Estimates for ideal, clean interfaces

{"formula": "I4/mmm NbPd₃(112) with a Pm3̄m TiIr₃(110) overlayer", "xc": "ML-estimated r²SCAN+rVV10", "work of separation W_sep [J/m²]": 4.54}
{"formula": "P4/nmm Ta₂Se(001) with a P2₁/m NbSe₃(001) overlayer", "xc": "ML-estimated r²SCAN+rVV10", "work of separation W_sep [J/m²]": 0.48}
{"formula": "R3c BiFeO₃(112̄0) with a Pm3̄m SrTiO₃(110) overlayer", "xc": "ML-estimated r²SCAN+rVV10", "work of separation W_sep [J/m²]": 2.97}
{"formula": "Pna2₁ CdP₂(110) with an I4̄2m Cu₂HgGeS₄(110) overlayer", "xc": "ML-estimated r²SCAN+rVV10", "work of separation W_sep [J/m²]": 0.63}